Surrogate-model predictions

Calculations on Rb₂Se(110)/ZrGeTe₄(010) with surrogate r²SCAN+rVV10 yield a work of separation of 0.3 J/m².

With surrogate r²SCAN+rVV10, we obtain for CoSi(110)/CrB(010) a work of separation of 4 J/m².

With surrogate r²SCAN+rVV10, we obtain for NaI(110)/Sr₂B₂O₅(001) a work of separation of 0.5 J/m².

Calculations on CuAl(001)/ThOSe(001) with surrogate r²SCAN+rVV10 (remark: this method failed a lab check: work of separation) yield a work of separation of 0.9 J/m².

With surrogate r²SCAN+rVV10, we obtain for TiAl(101) on B-ended TaB2(0001) (aluminium diboride structure) (remark: this method has passed no lab check, and failed one on pairs that react) a work of separation of 4.2 J/m².

Calculations on I-42d AgAlS2(103) on I-42m Cu2CdGeSe4(103) with surrogate r²SCAN+rVV10 yield a work of separation of 1.5 J/m².

With surrogate r²SCAN+rVV10, we obtain for SrMg(110)/Sr₃SiO(010) (remark: this method failed a lab check: work of separation) a work of separation of 0.9 J/m².

With surrogate r²SCAN+rVV10, we obtain for TiRu(100)/SnNb₂O₆(001) (remark: this method failed a lab check: work of separation) a work of separation of 2.9 J/m².

With surrogate r²SCAN+rVV10, we obtain for LiPd(101̄0)/RbCaF₃(100) (remark: this method failed a lab check: work of separation) a work of separation of 0.8 J/m².

Calculations on Cd(0001)/YSi(010) with surrogate r²SCAN+rVV10 yield a work of separation of 1.5 J/m².

With surrogate r²SCAN+rVV10, we obtain for ZrRh₃(100)/Bi(0001) a work of separation of 2.4 J/m².

With surrogate r²SCAN+rVV10, we obtain for a Pt(111) coating on NiSi₂(111) (remark: this method has passed no lab check, and failed one on pairs that react) a work of separation of 4.1 J/m².